amorphous Si–Mg–O–N (36.1 at.% Si, 1.1 at.% Mg, 41.4 at.% O and 21.3 at.% N) by ML-HSE (remark: a learned potential made the glass) → predicted energy gap including band tails 4.61 eV
Y$_{2}$ZnNiSe$_{5}$ [P1] by ML-HSE → ε$_{∞}$ 7.72
HBrO$_{3}$ [P2$_{1}$2$_{1}$2$_{1}$], 300 K by ML-r²SCAN+rVV10 → lattice thermal conductivity without isotope scattering 1.58 W/(m K)
Ba$_{8}$Sn$_{2}$Al [P4/mmm] by ML-r²SCAN → heat of formation -0.41 eV per atom